Estimates, from a fitted model

Columns: ML-estimated out-of-plane lattice constant [ångströms]; ML-estimated melting point [kelvin]; ML-estimated atomic volume [Å³ per atom]; ML-estimated total thermal conductivity [W/(m K)]; ML-estimated formation enthalpy [eV/at.]
YGa₂Sn₂ [P3̄m1] | 8.10 940 23.8 26.9 -0.43
Ta₁.₈₂Nb₀.₁₈CoO₆ [P4₂/mnm] | 9.19 2000 11.40 3.19 -2.69
CoMn₂O₈ [P3̄m1] | 6.97 760 13.64 3.76 -1.20
Al3As [P-3c1] | 8.89 990 19.31 16.0 -0.19
As2Cl [P42/mnm] | 7.92 560 26.7 2.24 -0.32
CdCr₅S₈ [I4̄m2] | 15.21 1600 18.33 3.44 -0.89
Ti2RuNiSb2 [R3m] | 12.35 1600 17.92 7.1 -0.69
YbPtCl [P6̄2m] | 6.46 1500 21.0 3.24 -1.69
Ce₀.₀₉₄La₀.₈₄₆Ru₃B₂ [P6/mmm] | 3.341 2200 13.53 17.3 -0.43
Mn3Ni3Si2P [P-62m] | 4.583 1400 11.95 8.0 -0.52
MgMn2NdAg [P-3m1] | 6.57 1100 20.7 7.2 -0.13
Sr₀.₉₈Ce₀.₀₂Ga₂ [P6/mmm] | 5.25 1300 26.0 16.5 -0.48
Hf₂CN [P6₃/mmc] | 11.19 3800 11.99 55 -1.60
Rb₄In₂Cu₇ [R3̄m] | 20.47 740 27.8 26.9 0.02
Nb₅GaSe₂ [I4/mcm] | 6.28 1900 17.57 6.5 -0.56
AlEuSn [P6₃mc] | 7.96 1400 27.2 3.13 -0.62